{"compound": "Ag3Sn2Sb3P6", "space_group": "I-43m", "system": "temperature: 300 K", "method": "ML-r2SCAN meta-GGA", "isotopically pure lattice thermal conductivity [W/(m K)]": 0.71}
{"compound": "HfTi2W2MoC6", "space_group": "R3m", "method": "ML-r2SCAN meta-GGA", "resistivity at 300 K [μΩ cm]": 78}
{"compound": "SrIr", "space_group": "Cmcm", "method": "ML-r2SCAN+rVV10", "shear modulus [GPa]": 28.8}
{"compound": "TiSnO4", "space_group": "Cmmm", "method": "ML-HSE06, on the structure from r2SCAN+U", "electronic permittivity": 4.80}
{"compound": "KB12N12(N3)", "space_group": "P1", "method": "ML-r2SCAN+rVV10", "predicted band gap [eV]": 3.89}
{"compound": "monolayer MoSi2N4 on NbC(100)", "method": "ML-r2SCAN+rVV10 with HSE06 band edges", "remark": "this method failed a lab check", "electron barrier [eV]": 0.05}
{"compound": "(100)-oriented C12H6O4S2 surface", "space_group": "P2_1/c", "method": "an ML model of the study of adsorption in HSE06+D4 (starting from r2SCAN's structures)", "adsorption energy of H2O by HSE06+D4 [eV]": -0.57}
{"compound": "(010)-oriented Zn4PSe2Br surface", "space_group": "Pc", "method": "ML-r2SCAN meta-GGA", "surface energy [J/m²]": 0.34}
{"compound": "interface of In0.25Ga0.75As0.6875Sb0.3125 with In0.8125Ga0.1875As0.625P0.375, (001) orientation, at the in-plane lattice constant of InP", "method": "ML-HSE06 with spin–orbit coupling", "remark": "this method failed a lab check", "hole barrier from the first layer into the second [eV]": 0.43}
{"compound": "ordered TiI0.5Cl2.5", "space_group": "Amm2", "method": "ML-HSE06 hybrid DFT", "predicted band gap [eV]": 2.34}
{"compound": "(001)-oriented Ba2MnO4 surface", "space_group": "I4/mmm", "system": "from the bulk band edges", "method": "ML-r2SCAN+U", "ionization potential [eV]": 3.12}
{"compound": "CaZrO3/KTa0.5Sb0.5O3 on NdScO3(001)", "method": "an ML model of a dielectric-dependent hybrid with spin–orbit coupling", "remark": "this method failed a lab check", "electron barrier from the first layer into the second [eV]": -1.37}
{"compound": "Au2Bi–c-BN(110) interface", "method": "ML-r2SCAN with HSE06 band edges", "remark": "this method failed a lab check", "electron barrier [eV]": 2.17}
{"compound": "NaNi5Ge3", "space_group": "Cmcm", "method": "ML-r2SCAN meta-GGA", "plasma frequency [eV]": 2.97}
{"compound": "K4SrP2", "space_group": "R-3m", "method": "ML-r2SCAN meta-GGA", "static permittivity": 12.1}
{"compound": "calcium selenide", "space_group": "P-3m1", "system": "temperature: 300 K", "method": "ML-r2SCAN meta-GGA", "isotopically pure lattice thermal conductivity [W/(m K)]": 11.5}
{"compound": "Ag(111)/ML MoSe2 contact", "method": "ML-r2SCAN+rVV10 with HSE06 band edges", "remark": "this method failed a lab check", "electron barrier [eV]": 0.46}
{"compound": "Ba2Sr2CoNi", "space_group": "P21/m", "method": "ML-r2SCAN, quasi-harmonic to first order", "mean linear thermal expansion at 300 K by r2SCAN [10⁻⁶/K]": 18.4}
{"compound": "In0.4375Ga0.5625As/GaSb on In0.5Al0.5As(001)", "method": "ML-HSE06 with spin–orbit coupling", "remark": "this method failed a lab check", "hole barrier from the first layer into the second [eV]": -0.83}
{"compound": "K2Si2H7", "space_group": "R3", "method": "ML-r2SCAN meta-GGA", "mean electron mass [electron masses]": 0.89}
{"compound": "NiB–InGaP2(110) interface", "method": "ML-r2SCAN meta-GGA", "interface energy [J/m²]": 0.84}
{"compound": "Li2MnGaO4", "space_group": "R-3c", "system": "(10-14) surface", "method": "an ML model of the study of adsorption in HSE06 (starting from r2SCAN's structures)", "adsorption energy of H by HSE06 [eV]": -0.50}
{"compound": "BaZn2Bi2", "space_group": "P2_1/m", "method": "ML-r2SCAN+rVV10", "shear modulus [GPa]": 20.3}
{"compound": "NiB on CdSe(10-10)", "method": "ML-r2SCAN meta-GGA", "interface energy [J/m²]": 1.09}